Machine-learning estimates, not calculations

At the ML-predicted r²SCAN level, As-vacancy-assisted migration of As-site F in zinc-blende gallium arsenide (F4̄3m) (charge state -1) shows a migration barrier of 2.65 eV. According to ML-estimated HSE, Fe on Al's site next to Mg on Al's site in wurtzite AlN (P63mc) has a pair binding energy (Fe_Al× + Mg_Al′ -> (Fe_Al-Mg_Al)′, isolated defects minus complex) of 0.08 eV. According to ML-predicted HSE, the complex formed by a substitutional Ta impurity at the Hf site and an interstitial Cr atom in monoclinic hafnium oxide (remark: shallow levels aren't counted) has a charge-state transition level (-/0) under the CBM of 0.87 eV. According to ML-estimated HSE, P on Zr's site next to interstitial Li in monoclinic ZrO2 (P21/c) has a pair binding energy (P_Zr′′′ + Liᵢ• -> (P_Zr-Liᵢ)′′, isolated defects minus complex) of 1.7 eV. According to surrogate r²SCAN, Ta hopping between interstitial positions in anatase titanium dioxide (I4₁/amd) (charge state +5) has a migration barrier of 2.36 eV. At the ML-HSE level, the complex formed by a substitutional C impurity at the Zn site and a S-on-Zn antisite defect in zinc-blende ZnS shows a pair binding energy (p-type limit, EF = Ev, isolated defects minus complex) of -0.09 eV. At the ML-predicted HSE level, the complex formed by a substitutional La impurity at the Ga site and a substitutional Mo impurity at the Ga site in wurtzite gallium nitride (remark: shallow levels aren't counted) shows a charge-state transition level (2+/3+) referenced to the VBM of 0.85 eV. At the ML-predicted HSE level, Sc on Ga's site next to a vacancy of Ga in β-Ga2O3 (C2/m) (remark: shallow levels aren't counted) shows a charge-state transition level (2-/-) referenced to the VBM of 2 eV. According to ML-predicted r²SCAN, I hopping between interstitial positions in bulk 2H-molybdenum disulfide (P6₃/mmc) (charge state -1) has a migration barrier of 1.06 eV. According to surrogate HSE, Mo migration by the interstitial mechanism in Ge (Fd-3m) (diamond-cubic, charge +3) has a migration barrier of 1.47 eV. At the surrogate HSE level, Al on B's site next to interstitial vanadium (V, which isn't a vacancy) in h-BN (P63/mmc) (remark: shallow levels aren't counted) shows a charge-state transition level (0/+) referenced to the VBM of 3.08 eV. At the ML-estimated HSE level, the complex formed by a substitutional La impurity at the Sn site and an interstitial Cl atom in cassiterite (tin dioxide) shows a pair binding energy (La_Sn• + Clᵢ• -> (La_Sn-Clᵢ)••, isolated defects minus complex) of 0.78 eV. At the ML-HSE level, the complex formed by a substitutional Sb impurity at the Si site and an interstitial F atom in hafnium silicate (I4₁/amd) shows a pair binding energy (neutral pair from neutral constituents, isolated defects minus complex) of 4.89 eV. At the ML-estimated r²SCAN level, H migration by the interstitial mechanism in WSe2 (P63/mmc) (bulk 2H, charge -1) shows a migration barrier of 0.97 eV. According to surrogate HSE, the complex formed by a substitutional C impurity at the Al site and an interstitial F atom in alpha-alumina (remark: shallow levels aren't counted) has a donor ionization energy (0/+) of 6.81 eV. According to ML-HSE, N on Si's site next to Pd on Si's site in diamond cubic Si (Fd-3m) has a pair binding energy (neutral pair from neutral constituents, isolated defects minus complex) of 1.55 eV.